Rough figures, taken from calculations and perturbed at random

cubic gallium monoarsenide, C incorporated on the As sublattice neighboring Te incorporated on the As sublattice; approximate HSE06; binding energy (positive if they attract) (between neutral defects) 2.19 eV
quartz-type germanium(IV) oxide, F incorporated on the O sublattice neighboring H in an interstitial position; approximate HSE06; binding energy (positive if they attract) (F_O(-1) + H_i(+1) → F_O–H_i(0)) 0.91 eV
c-elemental silicon, substitutional S neighboring O in an interstitial position; approximate HSE06; binding energy (positive if they attract) (S_Si(+2) + O_i(0) → S_Si–O_i(+2)) 0.79 eV
wurtzite beryllium monoxide, B incorporated on the Be sublattice neighboring a Be vacancy; approximate HSE06 (remark: some electrons of B_Be–v_Be(-5) may be the host's own; B_Be–v_Be(-5) may not be converged); transition level below conduction band (-3/-5) -0.08 eV
4H-carborundum, P incorporated on the C sublattice neighboring a native C interstitial; approximate HSE06; binding energy (positive if they attract) (P_C(+1) + C_i(0) → P_C–C_i(+1)) 0.22 eV
monoclinic ZrO2 (P21/c), C on O's site next to interstitial H; approximate HSE06; transition level above valence band (+1/-1) 2.68 eV
disilicon dinitride oxide (Si$_2$N$_2$O) (Cmc2$_1$, No. 36), Al incorporated on the Si sublattice neighboring a N-on-O antisite defect; approximate HSE06; binding energy (positive if they attract) (between neutral defects) 0.6 eV
monoclinic hafnium(IV) oxide, Nb incorporated on the Hf sublattice neighboring F in an interstitial position; approximate HSE06 (remark: Nb_Hf–F_i can rearrange into a lower defect; F_i can rearrange into a lower defect); binding energy (positive if they attract) (Nb_Hf(+1) + F_i(-1) → Nb_Hf–F_i(0)) 0.46 eV